Surrogate-model predictions

I-42d ZnSnP2(101) on R-3m AgScO2(0001) | estimated r2SCAN+rVV10 | interfacial work of separation 1.72 J m⁻²
film of cubic LaNi<sub>2</sub> (100) on tetragonal TlAlF<sub>4</sub> (001) | estimated r2SCAN+rVV10 (remark: this method failed a lab check: work of separation) | interfacial work of separation 1.85 J m⁻²
film of cubic LaNi<sub>2</sub> (110) on MAX-phase Ti<sub>2</sub>GaN (0001) | estimated r2SCAN+rVV10 | interfacial work of separation 3.79 J m⁻²
Pm-3n Mo3Si(110) on Fddd RuGa2(111) | estimated r2SCAN+rVV10 (remark: this method failed a lab check: work of separation) | interfacial work of separation 4.01 J m⁻²
film of cubic InAs (100) on spinel ZnRh<sub>2</sub>O<sub>4</sub> (100) | estimated r2SCAN+rVV10 | interfacial work of separation 2.47 J m⁻²
film of TaN (10-10) [P-62m] on antiperovskite K<sub>3</sub>OI (110) | estimated r2SCAN+rVV10 (remark: this method failed a lab check: work of separation) | interfacial work of separation 0.64 J m⁻²
Ta (110)–CdF<sub>2</sub> (111) interface | estimated r2SCAN+rVV10 (remark: this method failed a lab check: a work of adhesion's change between two substrates) | interfacial work of separation 2.04 J m⁻²
P63/mmc Hf(0001) on R-3m PdCoO2(01-12) | estimated r2SCAN+rVV10 | interfacial work of separation 4.51 J m⁻²
film of cubic NiAl (110) on trigonal GeO<sub>2</sub> (10-11) | estimated r2SCAN+rVV10 (remark: this method failed a lab check: work of separation) | interfacial work of separation 1.89 J m⁻²
Al3Sc(111) on Si-ended CoSi(111) (FeSi structure) | estimated r2SCAN+rVV10 (remark: this method has passed no lab check, and failed one on pairs that react) | interfacial work of separation 3.27 J m⁻²
film of tetragonal MnF<sub>2</sub> (100) on cubic K<sub>2</sub>SnCl<sub>6</sub> (100) | estimated r2SCAN+rVV10 | interfacial work of separation 0.27 J m⁻²
I4/m Ga2Te5(121) on C2/m HgCdO2(11-1) | estimated r2SCAN+rVV10 | interfacial work of separation 0.65 J m⁻²
film of orthorhombic Cu<sub>3</sub>Ge (100) on rhombohedral Sr<sub>2</sub>NI (10-14) | estimated r2SCAN+rVV10 (remark: this method failed a lab check: work of separation) | interfacial work of separation 1.03 J m⁻²
film of hexagonal MnSb (10-10) on cubic YB<sub>6</sub> (111) | estimated r2SCAN+rVV10 | interfacial work of separation 0.89 J m⁻²
film of tetragonal Co<sub>2</sub>B (211) on tetragonal CuGaSe<sub>2</sub> (110) | estimated r2SCAN+rVV10 (remark: this method failed a lab check: work of separation) | interfacial work of separation 1.78 J m⁻²
I41/amd Sn(100) on Fm-3m Cs2GeF6(110) | estimated r2SCAN+rVV10 (remark: this method failed a lab check: work of separation) | interfacial work of separation 0.34 J m⁻²
I41/amd Sn(100) on P21/c NdS2(100) | estimated r2SCAN+rVV10 (remark: this method failed a lab check: work of separation) | interfacial work of separation 0.73 J m⁻²
film of orthorhombic PbZrO<sub>3</sub> (001) on defect chalcopyrite ZnIn<sub>2</sub>Se<sub>4</sub> (001) | estimated r2SCAN+rVV10 | interfacial work of separation 1.18 J m⁻²
Pm-3m NiAl(110) on I4/mmm Gd2BiO2(001) | estimated r2SCAN+rVV10 | interfacial work of separation 2.18 J m⁻²
film of tetragonal ZrSiS (001) on rhombohedral Ba<sub>2</sub>NF (10-14) | estimated r2SCAN+rVV10 (remark: this method failed a lab check: work of separation) | interfacial work of separation 0.77 J m⁻²
film of tetragonal Mn<sub>2</sub>Au (110) on cubic FeNi<sub>3</sub> (100) | estimated r2SCAN+rVV10 | interfacial work of separation 3.87 J m⁻²
Immm V3B4(001) on P3121 BiPO4(10-10) | estimated r2SCAN+rVV10 (remark: this method failed a lab check: work of separation) | interfacial work of separation 2.4 J m⁻²
film of bcc V (100) on tetragonal Nb<sub>4</sub>N<sub>5</sub> (100) | estimated r2SCAN+rVV10 | interfacial work of separation 4.82 J m⁻²
film of hexagonal BN (0001) on trigonal CaMg<sub>2</sub>N<sub>2</sub> (0001) | estimated r2SCAN+rVV10 | interfacial work of separation 0.37 J m⁻²
film of fcc Cu (100) on cubic Ni<sub>3</sub>Ge (111) | estimated r2SCAN+rVV10 | interfacial work of separation 3.43 J m⁻²
film of antiperovskite Sr<sub>3</sub>BiN (110) on cubic Y<sub>2</sub>O<sub>3</sub> (110) | estimated r2SCAN+rVV10 | interfacial work of separation 1.03 J m⁻²
Pt<sub>3</sub>Sn (111)–Mo-terminated Mo<sub>3</sub>Si (001) interface | estimated r2SCAN+rVV10 (remark: this method has passed no lab check, and failed one on pairs that react) | interfacial work of separation 3.6 J m⁻²
film of orthorhombic Pd<sub>7</sub>Se<sub>4</sub> (100) on D03 LaMg<sub>3</sub> (100) | estimated r2SCAN+rVV10 | interfacial work of separation 3.28 J m⁻²
film of perovskite LaRhO<sub>3</sub> (110) on antifluorite Li<sub>2</sub>O (111) | estimated r2SCAN+rVV10 | interfacial work of separation 1.07 J m⁻²
film of cubic SrHg (110) on B2 TiRe (110) | estimated r2SCAN+rVV10 | interfacial work of separation 2.42 J m⁻²
I41/amd Sn(110) on I4/mmm ZrAl3(001) | estimated r2SCAN+rVV10 | interfacial work of separation 1.74 J m⁻²
film of CsCl-type ThTe (111) on cubic LaAlO<sub>3</sub> (110) | estimated r2SCAN+rVV10 (remark: this method failed a lab check: work of separation) | interfacial work of separation 1.76 J m⁻²